Surrogate-model predictions (not simulated directly):

Q: What does ML-r2SCAN+rVV10 give for Ti–Zr–La–Sc–O glass (13.1 at.% Ti, 9.6 at.% Zr, 9.6 at.% La, 3.2 at.% Sc and 64.5 at.% O) (remark: a learned potential made the glass)?
A: The tensile modulus is 112 GPa.

Q: What does ML-r2SCAN+rVV10 give for amorphous Ba45Mg25Se30 (remark: a learned potential made the glass)?
A: The formation energy is -1.09 eV per atom.

Task: estimate the ML-r²SCAN result for tetragonal IrNb5Rh4 [P4/mmm].
Answer: shear modulus μ 88 GPa

Task: estimate the ML-r2SCAN+rVV10 result for amorphous Sb56In25S19 (remark: a learned potential made the glass).
Answer: tensile modulus 36.9 GPa

Q: What does ML-r²SCAN give for the (100) surface of SrIrO3 [C2/m]?
A: The work function φ is 3.19 eV.

Task: estimate the ML-r²SCAN result for orthorhombic NTa2Ti(001) surface [Immm].
Answer: work function φ 3.13 eV

Q: What does ML-HSE06 + spin-orbit coupling give for GaSb/GaP0.125Sb0.875 on In0.125Al0.875Sb(001) (remark: this method failed a lab check)?
A: The conduction band offset E_c(GaP0.125Sb0.875) − E_c(GaSb) is -0.10 eV.

Task: estimate the ML-r2SCAN+rVV10 result for Cs5SbAs2C [P21/c].
Answer: directionally averaged lattice thermal conductivity κ_l at room temperature for a monoisotopic composition (Peierls–Boltzmann equation, r2SCAN) 0.33 W/m·K